# Surrogate-model predictions (not calculations)

| compound | space group | system | method | remark | result |
|---|---|---|---|---|---|
| C | P63/mmc | dilute N solute on C's site | ML-r2SCAN+rVV10 | - | heat of solution from its element 1.02 eV |
| orthorhombic intermetallic NbW3 | Immm | - | ML-PBEsol + SOC | - | phonon-limited resistivity at 300 K 4.7 μΩ cm |
| tantalum strontium silicon titanium oxide glass (Ta0.35Sr0.33Si0.28Ti0.04O1.845) | - | - | an ML model of a learned potential | - | density 5.09 g/cm³ |
| Sb | R-3m | dilute Mn solute | ML-r2SCAN+rVV10 | - | heat of solution from its element 0.63 eV |
| aluminum tantalum titanium oxide glass (Al0.72Ta0.21Ti0.07O1.745) | - | - | ML-r2SCAN with HSE06's shift | a learned potential made the glass; this method failed a lab check | predicted Tauc gap 4.54 eV |
| Ba2SrIrO6 | Fm-3m | - | ML-PBEsol+U | - | electronic permittivity 6.39 |
| Sr2Fe2ThO6 | P-1 | (010) surface | ML-RPBE | - | adsorption energy of S by RPBE -0.84 eV |
| hexagonal zirconium tin carbide (Zr5Sn3C) | P6_3/mcm | (21-30) slab | ML-r2SCAN | - | work function 4.37 eV |
| tetragonal copper mercury aluminum sulfide (CuHg2AlS4) | I-42m | - | an ML model of an optimally tuned hybrid with spin-orbit coupling | - | predicted band gap 1.45 eV |
| Ca2InN | Cmcm | (110) surface | an ML model of the study of adsorption in HSE06+D4 (starting from r2SCAN's structures) | - | adsorption energy of Cl by HSE06+D4 -2.44 eV |
| B:H glass (18 at.% H, 2.196 g/cm3) | - | - | ML-r2SCAN+rVV10 | a learned potential made the glass | Young's modulus 294 GPa |
| monoclinic Ag2 C1 La6 N1 | P2_1/c | - | ML-r2SCAN | - | shear modulus 21.3 GPa |